# Surrogate-model predictions for known or invented materials (not first-principles results)

| crystal | symmetry | method | remark | result |
|---|---|---|---|---|
| CdTe/Zn<sub>0.4375</sub>Cd<sub>0.5625</sub>Te, coherently strained to (001)-oriented Zn<sub>0.125</sub>Cd<sub>0.875</sub>Te | - | ML-HSE06+SOC | this method failed a lab check | CBO (Zn<sub>0.4375</sub>Cd<sub>0.5625</sub>Te − CdTe) 0.2 eV |
| YVCo<sub>3</sub> | P4/nmm, #129 | ML-r²SCAN | - | bulk resistivity at room temperature 58 uOhm cm |